Machine-learning estimates, not calculations

| Crystal | Functional | Remark | Result |
|---|---|---|---|
| P63/mmc Er(10-10) on Pm-3m BaMoO3(110) | surrogate r²SCAN+rVV10 | - | work per unit area to separate the interface into two free surfaces 3.2 J/m² |
| TiAl(101) bonded to Li2SiO3(100) | surrogate r²SCAN+rVV10 | this method failed a lab check: a work of adhesion's change between two substrates | reversible work per unit area to separate the interface into two free surfaces 0.64 J/m² |